Predictions of a model fitted to DFT for real and hypothetical materials (not first-principles results):

When antisite Te on the Se sublattice in CdCu₂GeTe₃Se (Cm) (in the growth that favours it most) is calculated with ML-r²SCAN+rVV10 with HSE06 band edges (remark: further charges may be stable), the ΔEf(q = 0) with the Fermi energy at the VBM is -0.01 eV.
We ran ML-r²SCAN+rVV10 shifted to the HSE06 gap on tin zirconium selenide (Sn₂ZrSe₆) (C2/m) and found that its refractive index n (λ → ∞) is 3.23.
When SrHfSi2O7 (P-421m) is calculated with ML-r²SCAN shifted to the HSE06 gap, the photovoltaic efficiency limit of a 0.5 μm film from direct optical transitions is 0.1 %.
When lead niobium oxide (Pb₃Nb₂O₈) (R3̄m) is calculated with ML-r²SCAN, the hole density-of-states effective mass is 3.28 mₑ.
We ran ML-r²SCAN on iron cobalt nickel boride (FeCo₃Ni₃B₃) (P6₃mc) and found that its energy of the lowest non-ferromagnetic order relative to the ferromagnetic state is 20 meV per magnetic atom.
We ran ML-r²SCAN on HoCo2Si2 (I4/mmm) and found that its imaginary part of the interband dielectric function at 2 eV is 12.6.
We ran ML-r²SCAN+rVV10 on Ga₂K₂As₂O (C2/m) and found that its energy of zero-point lattice vibrations is 34.3 meV/atom.
When SrPtSi (P213) is calculated with ML-r²SCAN, the 633 nm reflectance is 47.5 %.